Estimates for ideal, clean interfaces

crystal, method, remark, work of separation (WoS) [J/m^2]
Sn (110)/Ca2Sn (001) interface, ML-estimated r²SCAN+rVV10, this method failed a lab check: work of separation, 1.38
hexagonal C (0001)/NaMgAs (101) interface, ML-estimated r²SCAN+rVV10, this method failed a lab check: work of separation, 0.32
monoclinic MoO2 (010)/MoC (11-20) interface, ML-estimated r²SCAN+rVV10, -, 2.65
Im-3m Mo(111) on P-3m1 CaCd2P2(10-11), ML-estimated r²SCAN+rVV10, this method failed a lab check: work of separation, 2.64